Surrogate-model predictions for possibly hypothetical materials (not simulated directly).

Formula	Theory	Remark	Hole barrier from the first layer into the second [eV]
InAs1−xSbx (x = 0.0625)–Al0.4375Ga0.5625As0.25Sb0.75 heterointerface grown on InP(001)	ML-HSE06 + spin-orbit coupling	this method failed a lab check	-0.23
ZnxMg1−xSe (x = 0.75)–AlP heterointerface grown on Si(001)	ML-HSE06 + spin-orbit coupling	this method failed a lab check	-0.02
Zn0.4375Mg0.5625S0.6875Te0.3125–ZnS1−xTex (x = 0.3125) heterointerface grown on GaAs(001)	ML-HSE06 + spin-orbit coupling	this method failed a lab check	-0.15
In0.1875Al0.8125P/Hg0.375Zn0.625Se on GaAs(001)	ML-HSE06 + spin-orbit coupling	this method failed a lab check	-0.31
In0.3125Ga0.6875As0.75Sb0.25–In0.25Al0.75As0.75Sb0.25 heterointerface grown on In0.6875Ga0.3125As(001)	ML-HSE06 + spin-orbit coupling	this method failed a lab check	0.35
In0.0625Al0.0625Ga0.875N–In0.0625Al0.6875Ga0.25P heterointerface grown on GaN(0001)	ML-HSE06 + spin-orbit coupling	this method failed a lab check	-0.27
ZnSe–AlxGa1−xAs (x = 0.9375) heterointerface grown on GaAs(001)	ML-HSE06 + spin-orbit coupling	this method failed a lab check	-0.48
Zn0.125Cd0.875S0.875Te0.125–In0.3125Al0.6875As0.5625Sb0.4375 heterointerface grown on GaSb(001)	ML-HSE06 + spin-orbit coupling	this method failed a lab check	-0.98
ZnxCd1−xSe (x = 0.5625)–CdxMg1−xS (x = 0.4375) heterointerface grown on Zn0.625Cd0.375Se(001)	ML-HSE06 + spin-orbit coupling	this method failed a lab check	1.01
AlAs0.9375Sb0.0625/Zn0.25Cd0.125Mg0.625Se on GaAs(001)	ML-HSE06 + spin-orbit coupling	this method failed a lab check	1.14
Al0.3125Ga0.6875As0.25Sb0.75/In0.9375Ga0.0625As on In0.25Ga0.75Sb(001)	ML-HSE06 + spin-orbit coupling	this method failed a lab check	0.34
GaSb–Al0.1875Ga0.8125As0.125Sb0.875 heterointerface grown on InAs(001)	ML-HSE06 + spin-orbit coupling	this method failed a lab check	0.14
InxAl1−xP (x = 0.625)–InxGa1−xP (x = 0.375) heterointerface grown on GaAs(001)	ML-HSE06 + spin-orbit coupling	this method failed a lab check	-0.17
In0.1875Ga0.8125As0.5625P0.4375–In0.1875Ga0.8125As0.875P0.125 heterointerface grown on GaAs(001)	ML-HSE06 + spin-orbit coupling	this method failed a lab check	-0.18
GaAs–InxGa1−xAs (x = 0.5) heterointerface grown on In0.375Al0.625As(001)	ML-HSE06 + spin-orbit coupling	this method failed a lab check	0.09
GaAs1−xSbx (x = 0.75)–In0.4375Al0.1875Ga0.375As0.6875Sb0.3125 heterointerface grown on GaAs(001)	ML-HSE06 + spin-orbit coupling	this method failed a lab check	0.38
In0.3125Al0.5625Ga0.125As–InxAl1−xAs (x = 0.75) heterointerface grown on InP(001)	ML-HSE06 + spin-orbit coupling	this method failed a lab check	-0.17
ZnS/In0.5Al0.375Ga0.125As0.9375P0.0625 on AlAs0.5P0.5(001)	ML-HSE06 + spin-orbit coupling	this method failed a lab check	-1.47
AlAs1−xPx (x = 0.5625)–In0.4375Al0.375Ga0.1875As heterointerface grown on InP(001)	ML-HSE06 + spin-orbit coupling	this method failed a lab check	-0.31
In0.375Al0.4375Ga0.1875P–ZnS heterointerface grown on InAs(001)	ML-HSE06 + spin-orbit coupling	this method failed a lab check	0.52
Al0.625Ga0.375As0.875P0.125–In0.9375Al0.0625As0.125P0.875 heterointerface grown on InP(001)	ML-HSE06 + spin-orbit coupling	this method failed a lab check	0.22
Ge/Si0.15625Ge0.84375 on Ge(110)	ML-HSE06 + spin-orbit coupling	this method failed a lab check	0.11
In0.3125Ga0.6875As0.5P0.5–GaAs1−xPx (x = 0.4375) heterointerface grown on GaAs(001)	ML-HSE06 + spin-orbit coupling	this method failed a lab check	-0.04
MgS–AlAs1−xPx (x = 0.1875) heterointerface grown on GaAs0.625P0.375(001)	ML-HSE06 + spin-orbit coupling	this method failed a lab check	-2.13
In0.75Ga0.25As/In0.1875Ga0.8125As on InP(001)	ML-HSE06 + spin-orbit coupling	this method failed a lab check	-0.04
CdSe1−xTex (x = 0.9375)–Zn0.0625Cd0.8125Mg0.125Te heterointerface grown on CdTe(001)	ML-HSE06 + spin-orbit coupling	this method failed a lab check	0.06
InxAl1−xAs (x = 0.875)–Ge heterointerface grown on GaAs0.875P0.125(001)	ML-HSE06 + spin-orbit coupling	this method failed a lab check	-0.31
Al0.875Ga0.125As0.5625P0.4375–AlAs1−xPx (x = 0.4375) heterointerface grown on GaAs(001)	ML-HSE06 + spin-orbit coupling	this method failed a lab check	0.08
ZnxCd1−xTe (x = 0.0625)–CdS1−xTex (x = 0.8125) heterointerface grown on Hg0.125Cd0.875Te(001)	ML-HSE06 + spin-orbit coupling	this method failed a lab check	0.04
InxAl1−xN (x = 0.3125)–MgxZn1−xO (x = 0.125) heterointerface grown on GaN(0001)	ML-HSE06 + spin-orbit coupling	this method failed a lab check	-0.02
MgS–In0.3125Ga0.6875As0.3125Sb0.6875 heterointerface grown on In0.75Al0.25P0.9375Sb0.0625(110)	ML-HSE06 + spin-orbit coupling	this method failed a lab check	-2.49
Zn0.1875Cd0.8125Se/ZnS0.25Se0.75 on In0.0625Al0.9375P(001)	ML-HSE06 + spin-orbit coupling	this method failed a lab check	0.33